Approximate values from a learned model for real and hypothetical materials (not first-principles results).

Compound & Symmetry & System & Theory & Remark & Result \\
\hline
(30-32) hexagonal ZnNiPd surface & P-62m, #189 & - & ML-r2SCAN & - & vacuum work function 4.6 eV \\
In0.5625Al0.25Ga0.1875As/In0.9375Al0.0625P on GaAs(110) & - & - & ML-HSE06+SOC & this method failed a lab check & conduction band offset (second layer relative to the first layer) 0.1 eV \\
CsAg & P63/m & (10-10) surface & ML-r2SCAN+rVV10 & - & VBM depth below vacuum 2.3 eV \\
Zr2SiBN5 & P21/c & (10-1) surface & ML-r2SCAN+rVV10 & - & surface energy σ 1.8 J/m² \\
Zr$_{3}$Al/a-HfO$_{2}$ interface & - & - & ML-r2SCAN & a learned potential made the glass; this method failed a lab check & effective work function (EWF) 3.5 eV \\
AgGaSSe & I212121 & interstitial Cu & an ML model of the study of a defect (r2SCAN+rVV10, against HSE06's band edges) & further charges may be stable & E$_{form}$ (mid-gap Fermi level, growth conditions favoring the defect) 1.1 eV \\
Tl in Mo at 900 K & - & - & ML-r2SCAN & - & grain-boundary segregation free energy ΔG$_{seg}$ -1.3 eV \\
SnS(100) on top of Lu$_{2}$WO$_{6}$(001) & - & - & ML-r2SCAN+rVV10 with HSE06 band edges & - & valence band offset (film relative to the substrate) 3.5 eV \\
(11-22) trigonal Ge$_{3}$Te$_{5}$As$_{4}$Se$_{4}$ surface & P-31m, #162 & - & ML-r2SCAN & - & r2SCAN E$_{ad}$(OOH) 3.8 eV \\
monoclinic Zr$_{3}$Sc$_{2}$SbS$_{12}$ & C2/m, #12 & - & ML-HSE06 & - & estimated E$_{g}$ 0.0 eV \\
orthorhombic CaSb$_{2}$O(PO$_{4}$)$_{2}$ & P2$_{1}$2$_{1}$2$_{1}$, #19 & - & ML-r2SCAN & - & electron effective mass m* 1.8 m_0 \\
amorphous germanium titanium oxynitride (Ti/(Ge+Ti) = 0.17, N/(N+O) = 0.4) & - & - & an ML model of a learned potential & - & mass density 4.0 g/cm^3 \\
HgGa4As4Se & R3m & O on As's site, in the growth that favours it most & ML-r2SCAN+rVV10 with HSE06 band edges & further charges may be stable & midgap formation energy 2.1 eV \\
Yb/F-terminated diamond(001) Schottky contact & - & - & ML-r2SCAN & - & interfacial energy per unit area (γ$_{int}$) -3.6 J/m² \\
monoclinic YScPd$_{2}$Sb$_{2}$ & Pm, #6 & - & ML-r2SCAN & - & formation energy per atom -1.2 eV/atom \\
junction between β-Al$_{1.25}$In$_{0.5}$Ga$_{0.25}$O$_{3}$ and β-Ga$_{2}$O$_{3}$, coherently strained to (001)-oriented β-Ga$_{2}$O$_{3}$ & - & - & an ML model of a dielectric-dependent hybrid+SOC & this method failed a lab check & conduction band offset (second layer relative to the first layer) -0.4 eV \\
amorphous Ga$_{0.09}$Ge$_{0.43}$Se$_{0.48}$ & - & - & ML-HSE06 & a learned potential made the glass & estimated band gap excluding tail states 1.8 eV \\
rhombohedral Er$_{2}$Al$_{18}$Ru$_{7}$W & R32, #155 & - & ML-r2SCAN & - & plasma frequency ω$_{p}$ 2.2 eV \\
trigonal PmSnVO$_{6}$ & P312, #149 & - & ML-HSE06 & - & formation energy per atom -2.4 eV/atom \\
tetragonal Ba$_{3}$V$_{4}$Ag$_{3}$ & P-42$_{1}$m, #113 & - & ML-r2SCAN & - & shear modulus G 13 GPa \\
InAs0.1875P0.8125/In0.375Al0.625As0.875Sb0.125 on InP(001) & - & - & ML-HSE06+SOC & this method failed a lab check & conduction band offset (second layer relative to the first layer) 0.5 eV \\
amorphous SiO$_{2}$/HfO$_{2}$ with a mixed-oxide dipole layer (50% Pb, 50% Zr) & - & - & ML-r2SCAN & a learned potential made the glass; this method failed a lab check; the HfO2 is largely crystalline & threshold voltage shift ΔV$_{th}$ -0.53 V \\
junction between In$_{0.75}$Al$_{0.0625}$Ga$_{0.1875}$As and Al$_{0.8125}$Ga$_{0.1875}$Sb, coherently strained to (001)-oriented GaSb & - & - & ML-HSE06+SOC & this method failed a lab check & conduction band offset (second layer relative to the first layer) 1.3 eV \\
orthorhombic AlPt$_{2}$ & Immm, #71 & pair of Pt_Al and Al_Pt antisite defects, charge: 0 & ML-r2SCAN & - & swap energy ΔE$_{swap}$ for two nearby atoms 1.9 eV \\